ML-DFT-r2SCAN predicts that the (110) surface of Cs2HfO3 (#36) has a surface energy of 0.32 J/m2.
ML-DFT-r2SCAN gives the (111) surface of MgPd2As (Fm-3m) a surface energy of 0.81 J/m2.
ML-DFT-r2SCAN predicts that the (101) surface of TaRhB3 (#63) has a surface energy of 1.94 J/m2.
ML-DFT-r2SCAN gives the (22-1) surface of HfTi11Sn24 (#5) a surface energy of 1.00 J/m2.
ML-DFT-r2SCAN gives the (201) surface of NiSbBi (P213) a surface energy of 0.67 J/m2.
ML-DFT (LDA) predicts that the (101) surface of Na2TmAlO4 (I-42m) has a surface energy of 1.14 J/m2.
ML-DFT-r2SCAN predicts that the (100) surface of Ni6SiTe2 (#107) has a surface energy of 0.94 J/m2.
ML-r²SCAN+rVV10 gives the (100) surface of La3Ac7Ga4 (#12) a surface energy of 0.83 J/m2.
ML-DFT-r2SCAN predicts that the (001) surface of HfPdF6 (P2/c) has a surface energy of 0.47 J/m2.
ML-DFT-r2SCAN predicts that the (411) surface of Na4MnSnGeSe7 (#3) has a surface energy of 0.33 J/m2.
ML-r²SCAN+rVV10 predicts that the (01-12) surface of KNdTe2S2 (#166) has a surface energy of 0.35 J/m2.
ML-DFT-r2SCAN gives the (101) surface of Rh5Ni (P4/mmm) a surface energy of 2.47 J/m2.
ML-DFT-r2SCAN predicts that the (-111) surface of GeTe2O8 (#2) has a surface energy of 1.07 J/m2.
ML-DFT-r2SCAN gives the (110) surface of Na2Lu2B2TeO10 (#14) a surface energy of 0.96 J/m2.
ML-r²SCAN+rVV10 gives the (201) surface of KNaRb2Mg2Si2S8 (Pca21) a surface energy of 0.47 J/m2.
ML-DFT-r2SCAN predicts that the (110) surface of LiFe2GaF6 (#225) has a surface energy of 0.32 J/m2.